Surrogate-model predictions

At the surrogate r2SCAN+rVV10 level, BiO2(100) covered by ScGe2(010) (remark: this method failed a lab check: work of separation) shows a work of separation per unit area of 4.6 J m-2.
According to surrogate r2SCAN+rVV10, the Al3Sc(111)/B-terminated aluminium diboride-structured TaB2(0001) interface (remark: this method has passed no lab check, and failed one on pairs that react) has an interface separation energy of 2.82 J m-2.